According to ML-r2SCAN, orthorhombic ScMnFe2 (space group Immm) has a width of hyperbolic range of 0.000 eV. According to ML-r2SCAN, tetragonal Ca2PtAu9 (space group P4/mmm) has a width of hyperbolic range of 0.000 eV. According to ML-r2SCAN, orthorhombic La2Pd5Sn5 (space group Pmmm) has a width of hyperbolic range of 0.000 eV. At the ML-r2SCAN level, Nb3GeZn (space group Cmcm) shows a width of hyperbolic range of 0.000 eV. At the ML-r2SCAN level, trigonal La2Pd7Al12 (space group P-3) shows a width of hyperbolic range of 0.000 eV. According to ML-r2SCAN, Sr3Ru2Zn4 (space group C2/m) has a width of hyperbolic range of 0.000 eV. According to ML-r2SCAN, tetragonal BaIr2Ga2 (space group P4/nmm) has a width of hyperbolic range of 0.000 eV. According to ML-r2SCAN, tetragonal Sr2Ag3Ge4Si (space group P-4m2) has a width of hyperbolic range of 0.000 eV. According to ML-r2SCAN, tetragonal In2Ni3RuGa4 (space group P-4m2) has a width of hyperbolic range of 0.000 eV. At the ML-r2SCAN level, tetragonal Se4VIr3 (space group I4/mmm) shows a width of hyperbolic range of 0.001 eV. According to ML-r2SCAN+rVV10, monoclinic Li6Ba2Mg (space group C2/m) has a width of hyperbolic range of 0.000 eV. According to ML-r2SCAN, ScMgCu4Si4 (space group P4/mmm) has a width of hyperbolic range of 0.000 eV.